However they are worded, all statements below give machine-learned estimates of the named method's results, not calculations or measurements. Some random noise has been added.

Applied to Nb at an interstitial site at the plane of contact between Ta$_2$Co (relaxed from COD 1524529) and Si(001) (remark: an idealized interface), surrogate r2SCAN gives the segregation energy (negative when the best interface site is more stable than a site inside the semiconductor) as -2.0 eV.
With surrogate r2SCAN, the interface segregation energy (referenced to the dopant inside the semiconductor, negative if the best interface site attracts it) for substitutional Sb on the Si site at the boundary between Si(111) and a film of IrO$_2$ (remark: an idealized interface) is -2.29 eV.
Result for one Ni atom in an interstitial position located at the SiGe(001)/Ti (hcp) boundary (remark: an idealized interface), surrogate r2SCAN level, dopant segregation energy: about -2.00 eV.
The surrogate r2SCAN data give the energy of segregation (dopant at the optimal interface site minus dopant in the semiconductor) for S substituting for Si at the interface that Si(110) forms with Ti$_2$Cu$_3$ (remark: an idealized interface) as -2.7 eV.
As for an extra Cu atom between lattice sites placed at the Mg-on-Si(110) interface (remark: an idealized interface), the solute segregation energy (energy with the dopant at its preferred interface site less that with it in the semiconductor) with surrogate r2SCAN comes out at about -1.27 eV.
For reference, the surrogate r2SCAN segregation energy for a single Cl interstitial at the Si(110) face beneath a layer of Ta (remark: an idealized interface) is -3.8 eV.
The table lists the surrogate r2SCAN interfacial segregation energy for the O interstitial sitting between the Zr$_5$Te$_4$ (relaxed from COD 8101423) film and the Si(110) surface (remark: an idealized interface) as -0.9 eV.
As for the Mo interstitial at the interface of a-Zr$_{0.9}$Y$_{0.1}$O$_{1.95}$ on Si(001) (remark: an idealized interface; a learned potential made the glass), the bulk-to-interface segregation energy with surrogate r2SCAN comes out at about 0.2 eV.
We report the surrogate r2SCAN dopant segregation energy (best interface site relative to the semiconductor interior, negative if the interface is preferred) for the a-Al$_{0.6}$Si$_{0.4}$O$_{1.7}$/Si(001) interface with the Na_i defect (remark: an idealized interface; a learned potential made the glass) as -3.6 eV.
Next is the LaSi$_2$/SiGe(001) interface with an extra Ni atom between lattice sites (remark: an idealized interface), where surrogate r2SCAN puts the interfacial segregation energy at about -1.8 eV.
This section concerns an interface between a-Al$_{0.7}$Ca$_{0.3}$O$_{1.35}$ and SiGe$_3$(001) containing one Cl atom in an interstitial position (remark: an idealized interface; a learned potential made the glass), whose energy of segregation (dopant at the optimal interface site minus dopant in the semiconductor) in surrogate r2SCAN is about -2.62 eV.
Note that the surrogate r2SCAN energy of segregation (dopant at the optimal interface site minus dopant in the semiconductor) for the Ag interstitial located at the Ge(110)/MoSi$_2$ boundary (remark: an idealized interface) is -2.23 eV.
Method: surrogate r2SCAN; property: interfacial dopant segregation energy; structure: Co at an interstitial site at the interface that Si(001) forms with a-HfSiO$_4$ (remark: an idealized interface; a learned potential made the glass); value: -0.35 eV.
